Rough figures, taken from calculations and perturbed at random.

Here the lowest obtained energy ΔE_min at 3.92 Å defect spacing and charge +1, measured from the closest-pair configuration for the S_O–Cl_O pair in beta-gallium oxide (C2/m, no. 12) is given by approximate DFT (r2SCAN) as about 0.3 eV.
[approximate DFT (r2SCAN)] The lowest obtained energy ΔE_min at 3.89 Å defect spacing and charge -1, measured from the closest-pair configuration for Al on Si's site next to C on Si's site in β-Si3N4 (P63/m) is about 0.1 eV.
The approximate DFT (r2SCAN) lowest obtained energy ΔE_min at 2.52 Å defect spacing and charge -2, measured from the closest-pair configuration for the Sn_C–Mg_C pair in cubic diamond (carbon) is 0.41 eV.
For the v_W–O_S pair in 2H-tungsten disulfide (P6₃/mmc, no. 194), the lowest obtained energy ΔE_min at 4.6 Å defect spacing and charge 0, measured from the closest-pair configuration at the approximate DFT (r2SCAN) level of theory is 0.4 eV.
Based on approximate DFT (r2SCAN), the lowest obtained energy ΔE_min at 3.85 Å defect spacing and charge -1, measured from the closest-pair configuration for Al on Si's site next to a vacancy of Si in diamond cubic Si (Fd-3m) is estimated at 0.8 eV.
Going by approximate DFT (r2SCAN), the lowest obtained energy ΔE_min at 3.22 Å defect spacing and charge -1, measured from the closest-pair configuration for the Y_Al–N_O pair in α-alumina (R-3c, no. 167) should be about -0.47 eV.
For a system consisting of Al on Si's site next to Sc on Si's site in 4H-SiC (P63mc), the approximate DFT (r2SCAN) lowest obtained energy ΔE_min at 4.36 Å defect spacing and charge -2, measured from the closest-pair configuration is -0.09 eV.
Entry for the Zr_Hf–C_O pair in m-hafnium oxide: approximate DFT (r2SCAN) lowest obtained energy ΔE_min at 3.84 Å defect spacing and charge -2, measured from the closest-pair configuration = 0.03 eV.
Based on approximate DFT (r2SCAN), the lowest obtained energy ΔE_min at 4.01 Å defect spacing and charge +1, measured from the closest-pair configuration for the Si_Ge–P_Ge pair in germanium is estimated at 0.06 eV.
This section concerns the Ga_Si–F_C pair in 4H-silicon carbide (P6₃mc, no. 186), whose lowest obtained energy ΔE_min at 3.61 Å defect spacing and charge +2, measured from the closest-pair configuration in approximate DFT (r2SCAN) is about 1.01 eV.
Property: lowest obtained energy ΔE_min at 5.68 Å defect spacing and charge 0, measured from the closest-pair configuration; system: Ga on Ge's site next to N on Ge's site in diamond-cubic Ge (Fd-3m); approximate DFT (r2SCAN) value: about 0.8 eV.
